an ML model of a dielectric-dependent hybrid with spin–orbit coupling predicts that the β-In₀.₂₅Al₀.₇₅GaO₃–β-In₀.₅Al₁.₅O₃ heterointerface, coherently strained to (010)-oriented β-Al₀.₂₅Ga₁.₇₅O₃ (remark: this method failed a lab check) has a conduction band offset ΔEc (positive if lower in β-Al₀.₇₅In₀.₂₅GaO₃) of 0.28 eV. ML-r2SCAN gives the (120) facet of orthorhombic GaGeNb₃ (#65) a work function Φ of 4.26 eV. ML-HSE06 with spin–orbit coupling predicts that the Al₀.₉₃₇₅In₀.₀₆₂₅As–Al₀.₅Ga₀.₅As₀.₇₅Sb₀.₂₅ heterointerface, coherently strained to (001)-oriented In₀.₃₇₅Al₀.₆₂₅As (remark: this method failed a lab check) has a conduction band offset ΔEc (positive if lower in In₀.₀₆₂₅Al₀.₉₃₇₅As) of 0.21 eV. ML-r²SCAN+rVV10 gives monoclinic As₂CrRbSeTe₆ (#9) a mh of 1.40 m₀. ML-HSE06 gives a Fᵢ center in tetragonal F₃Ga (#129) (remark: further charges may be stable) an acceptor ionization energy (0/-) of 2.84 eV. ML-r2SCAN predicts that Ta2NbFe9 (R-3m) has a bare plasma frequency ωpl of 2.75 eV. ML-r2SCAN predicts that amorphous SiO₂-Al₂O₃ (molar ratio 91.3:8.7) (remark: a learned potential made the glass) has a formation energy per atom of -2.93 eV/atom. ML-r2SCAN gives triclinic Ge₂NiO₅ (#2) a mh of 7.3 m₀.